Estimated by a model fitted to DFT

With surrogate hybrid DFT (HSE06), we obtain for O$_{\mathrm{i}}$–K$_{\mathrm{i}}$ in 4H-SiC [P6$_3$mc] a binding energy (positive if they attract) (between neutral defects) of 0.73 eV.